| compound | space group | method | mean electron mass [m_e] |
|---|---|---|---|
| C11H14O4 | P21 | ML-r2SCAN, without spin-orbit coupling, over all directions | 7.7 |